non-crystalline TaTiBiLaOx (Ta:Ti:Bi:La = 43:23:20:14)
functional: ML-r²SCAN+rVV10
remark: a learned potential made the glass
energy of formation: -3.0 eV/atom

Cr(110) on NaCl(110) (rock salt structure)
functional: ML-r²SCAN+rVV10 with HSE06 band edges
Schottky barrier height for electrons: 1.7 eV

interface between Pb(111) and Ti-terminated Ti₃AlC₂(0001)
functional: ML-r²SCAN+rVV10
remark: this method failed a lab check
interface separation energy: 2.7 J m-2

P₂O [C2/m]
functional: ML-r²SCAN+D4
formation energy per atom: -0.8 eV/atom

interface between Cu₃Au(111) and B-terminated TiB₂(0001)
functional: ML-r²SCAN+rVV10
remark: this method failed a lab check
interface separation energy: 3.6 J m-2

Rb₆VCl₈ [Fm-3m]
functional: ML-r²SCAN+U+rVV10
me*: 0.6 mₑ

Gd₂AlSi₂ [P4/mbm], (301)-oriented surface
functional: ML-DFT-r2SCAN
E_surf: 1.3 J m-2

Mg₃B₆C₈ [P2₁/c], Li-on-Mg substitution (Li_Mg)
functional: ML-r²SCAN with HSE06 band edges
remark: further charges may be stable
acceptor ionization energy (-/0): 0.1 eV

non-crystalline SiTaOx (Si:Ta = 60:40)
functional: ML-r²SCAN+rVV10
remark: a learned potential made the glass
E: 71 GPa

Cd0.0625Mg0.9375Se0.6875Te0.3125/ZnTe on GaSb(110)
functional: ML-HSE06+SOC
remark: this method failed a lab check
Ec(ZnTe) - Ec(Cd₀.₀₆₂₅Mg₀.₉₃₇₅Se₀.₆₈₇₅Te₀.₃₁₂₅): 0.3 eV

CdCN₂(01-12) [R-3m] on ZrO₂(001) [P4₂/nmc]
functional: ML-r²SCAN+rVV10
remark: this method failed a lab check
work of separation per unit area: 0.9 J m-2

W6Mo [R-3], (0001) surface
functional: ML-DFT-r2SCAN
workfunction: 4.3 eV

fcc cobalt, isolated Mn impurity
functional: ML-DFT-r2SCAN
dissolution energy from the elemental solute: 0.1 eV

PtIn₂(110) [Fm-3m] on ZnTe(110) [F-43m]
functional: ML-r²SCAN+rVV10
remark: this method failed a lab check
work of separation per unit area: 0.9 J m-2

Ta₃WCrAsBe₂ [Fmm2]
functional: ML-DFT-r2SCAN
bulk modulus: 212 GPa

lanthanum tantalate (LaTaO₄) [C2/c], Ta-on-La antisite defect (Ta_La), at the defect's most favorable μ limit
functional: ML-r²SCAN with HSE06 band edges
remark: further charges may be stable
energy of defect formation with the Fermi level at the gap centre: -0.1 eV

Pt alloyed with Cd (T = 600 K)
functional: ML-DFT-r2SCAN
Gibbs energy of GB segregation: -0.2 eV

protactinium diphosphide (PaP₂) [P4/nmm], (001)-oriented surface
functional: ML-DFT-r2SCAN
E_surf: 0.9 J m-2

non-crystalline Se–S (94 at.% Se and 6 at.% S)
functional: ML-r²SCAN+rVV10
remark: a learned potential made the glass
energy of formation: 0.1 eV/atom

YPd₁₅Sn₄ [P4/mmm]
functional: ML-DFT-r2SCAN
shear elastic modulus: 60 GPa

ordered Cd₀.₂Zn₀.₈Se₀.₈S₀.₂ [Imm2], vacant Zn site (Va_Zn)
functional: ML-DFT-HSE06
remark: further charges may be stable
acceptor ionization energy (-/0): 0.7 eV

Mg₂ZrMn₂Os₅Ir₅Al₅ [C2]
functional: ML-DFT-r2SCAN
bulk modulus: 229 GPa

IrTi electrode on amorphous Al₂O₃, interfacial oxygen 2 nm⁻²
functional: ML-DFT-r2SCAN
remark: a learned potential made the glass
ideal work of separation with unrelaxed surfaces: 3.0 J m-2

non-crystalline As–Se–S (62 at.% As, 14 at.% Se and 24 at.% S)
functional: ML-r²SCAN+rVV10
remark: a learned potential made the glass
energy of formation: 0.0 eV/atom